Surrogate-model predictions

orthorhombic ZrPtGe(101) covered by C40 TaGe₂(101̄1) | ML-estimated r2SCAN+rVV10 | work of separation W_sep 2.8 J m-2
cubic KCl(100) covered by perovskite CaSnO₃(010) | ML-estimated r2SCAN+rVV10 | work of separation W_sep 0.44 J m-2
cubic InP(100) covered by rhombohedral PdCoO₂(011̄2) | ML-estimated r2SCAN+rVV10 (remark: this method failed a lab check: work of separation) | work of separation W_sep 1.88 J m-2
cubic CdS(110) covered by CrB-type TaB(010) | ML-estimated r2SCAN+rVV10 (remark: this method failed a lab check: work of separation) | work of separation W_sep 2.31 J m-2
fluorite-type DyH₂(111) covered by CsCl-type TmTl(100) | ML-estimated r2SCAN+rVV10 | work of separation W_sep 1.8 J m-2
cubic Rb₂PbCl₆(110) covered by pyrochlore Lu₂Sn₂O₇(110) | ML-estimated r2SCAN+rVV10 | work of separation W_sep 0.39 J m-2
trigonal ZrTe₂(0001) covered by hexagonal ZrNi₃(0001) | ML-estimated r2SCAN+rVV10 | work of separation W_sep 1.49 J m-2
rock-salt MgO(100) covered by CsCl-type TbZn(110) | ML-estimated r2SCAN+rVV10 (remark: this method failed a lab check: work of separation) | work of separation W_sep 0.88 J m-2
P4/mmm BaNb4O6(100) on P63/mmc RhTe(10-10) | ML-estimated r2SCAN+rVV10 | work of separation W_sep 1.39 J m-2
P63/mmc Ru2B3(10-10) on Pnnm CuSe2(010) | ML-estimated r2SCAN+rVV10 | work of separation W_sep 1.84 J m-2
Pm-3m NdCd(100) on Pbcn W2C(010) | ML-estimated r2SCAN+rVV10 | work of separation W_sep 3.84 J m-2
tetragonal LaOF(100) covered by hexagonal NdGa₂(101̄2) | ML-estimated r2SCAN+rVV10 (remark: this method failed a lab check: work of separation) | work of separation W_sep 1.34 J m-2
TaN(101̄0) (P6̄m2) covered by NaCl-type NdTe(100) | ML-estimated r2SCAN+rVV10 | work of separation W_sep 1.5 J m-2
cubic V₃Ge(110) covered by C40 TaGe₂(101̄0) | ML-estimated r2SCAN+rVV10 | work of separation W_sep 5.01 J m-2
Pm-3m NbIr3(100) on P63/mmc Zn(10-10) | ML-estimated r2SCAN+rVV10 | work of separation W_sep 4.22 J m-2
tetragonal CuAl₂(110) covered by hexagonal HfB₂(0001) | ML-estimated r2SCAN+rVV10 | work of separation W_sep 3.87 J m-2
orthorhombic Ge₂ON₂(100) covered by hexagonal Zr₅Si₃(101̄0) | ML-estimated r2SCAN+rVV10 (remark: this method failed a lab check: work of separation) | work of separation W_sep 4.1 J m-2
P21/c HfO2(10-1) on P4/ncc Sr3SiO5(100) | ML-estimated r2SCAN+rVV10 | work of separation W_sep 1.98 J m-2
bcc Nb(110) covered by orthorhombic ZrTe₅(010) | ML-estimated r2SCAN+rVV10 | work of separation W_sep 1.77 J m-2
orthorhombic PtGe(101) covered by cubic Co₂MnGa(110) | ML-estimated r2SCAN+rVV10 | work of separation W_sep 3.2 J m-2
tetragonal AgGaS₂(101) covered by L12 CuAu₃(100) | ML-estimated r2SCAN+rVV10 (remark: this method failed a lab check: work of separation) | work of separation W_sep 1.51 J m-2
Fm-3m InTe(100) on Immm CsS(101) | ML-estimated r2SCAN+rVV10 (remark: this method failed a lab check: work of separation) | work of separation W_sep 0.29 J m-2
tetragonal CuAlSe₂(103) covered by tetragonal CuInSe₂(103) | ML-estimated r2SCAN+rVV10 | work of separation W_sep 1.32 J m-2
monazite-type LaVO₄(001) covered by tetragonal ZrH₂(112) | ML-estimated r2SCAN+rVV10 (remark: this method failed a lab check: work of separation) | work of separation W_sep 1.54 J m-2